# Estimates from a network trained on simulations for materials that may not exist

formula & symmetry & system & method & remark & result \\
\hline
BiMnSbSe2S2 & P2_1 & (100) surface plane & ML-r²SCAN & - & surface energy σ 0.3 J/m² \\
Fm-3m Au(111) on Ima2 Ba2In2O5(100) & - & - & ML-r2SCAN+rVV10 with HSE06 band edges & this method failed a lab check & n-type Schottky barrier height 1.6 eV \\